Estimates for ideal, clean interfaces

Calculations on Fm-3m PtSn2(111) on P21 Te2O5(100) with ML-predicted r2SCAN+rVV10 (remark: this method failed a lab check: work of separation) yield a work of separation of 1.72 J/m². With ML-predicted r2SCAN+rVV10, we obtain for Cr (110) on TiGa3 (112) a work of separation of 3.43 J/m².